| compound | symmetry | functional | bare plasma frequency ω_pl [eV] |
|---|---|---|---|
| CaPtAsO6 | P-3m1, trigonal | ML-DFT-r2SCAN | 0.94 |
| Mg2WPt9 | P4/mmm | ML-DFT-r2SCAN | 3.48 |
| SrCa2Cu | Cmcm, orthorhombic | ML-DFT-r2SCAN | 3.20 |
| Ca4OTa3 | Pm-3m | ML-DFT-r2SCAN | 3.42 |
| SrCoRhGa2 | I-4m2, tetragonal | ML-DFT-r2SCAN | 1.92 |
| CaSc5AgPd4Rh8 | I4/mmm, tetragonal | ML-DFT-r2SCAN | 4.05 |
| VRu2B | P21/m, monoclinic | ML-DFT-r2SCAN | 2.85 |
| BaSr8Ir4O3 | P4/mmm, tetragonal | ML-r2SCAN+rVV10 | 2.38 |
| La4InNBi | P-62m, hexagonal | ML-DFT-r2SCAN | 1.89 |
| La5Mg3CoPd8 | Fmmm, orthorhombic | ML-DFT-r2SCAN | 2.57 |
| Mg6Zn5Co20Pd4 | C2/m, monoclinic | ML-DFT-r2SCAN | 4.15 |
| Cu2ZnSnSe4 (CZTSe) | P-42m, tetragonal | ML-DFT-r2SCAN | 0.56 |
| Zr4MnBi2 | I4/mcm, tetragonal | ML-DFT-r2SCAN | 1.83 |
| Ti4Cu2Rh5W6 | Fmm2 | ML-DFT-r2SCAN | 3.48 |
| Ac3La3Zr2Ni4Pd6 | Amm2, orthorhombic | ML-DFT-r2SCAN | 2.97 |
| La5Ge3Se | P63/mcm, hexagonal | ML-DFT-r2SCAN | 1.41 |